Surrogate-model predictions

monoclinic HfO2, As on Hf's site next to interstitial Cu
functional: ML-HSE06
remark: shallow levels aren't counted
transition level above valence band (-2/-4): 5.33 eV

bulk 2H-MoS2, Sc atom occupying a Mo site next to W on the Mo site
functional: ML-HSE06
remark: shallow levels aren't counted
position of the -1/-2 level above the VBM: 0.61 eV

α-quartz SiO2, vacancy on the Si sublattice paired with an interstitial K atom at nearest-neighbour distance
functional: estimated HSE06
remark: shallow levels aren't counted
+1/0 thermodynamic level (from VBM): 2.05 eV

wurtzite GaN, O on N's site next to Sr on Ga's site
functional: ML-estimated HSE06
remark: shallow levels aren't counted
energy of the +1/0 transition above the valence band top: 0.23 eV

diamond cubic Si, complex of a beryllium atom occupying a silicon site and an indium atom occupying a silicon site
functional: ML-estimated HSE06
remark: shallow levels aren't counted
location of ε(-1/-2) above the valence band edge: 0.58 eV

MgO (space group Fm-3m), Ga at a site normally held by Mg and the P-on-Mg substitution on neighbouring sites
functional: surrogate HSE06
remark: shallow levels aren't counted
transition level above valence band (+2/0): 4.75 eV

α-Al2O3, Mo in place of one Al atom paired with substitutional Si on the Al sublattice
functional: ML-predicted HSE06
remark: shallow levels aren't counted
(0/-1) level measured from the valence band maximum: 6.77 eV

zincblende SiC, germanium-for-silicon substitution next to a vanadium-for-carbon substitution
functional: ML-estimated DFT-HSE06
remark: shallow levels aren't counted
ε(+/0) − E_v: 1.89 eV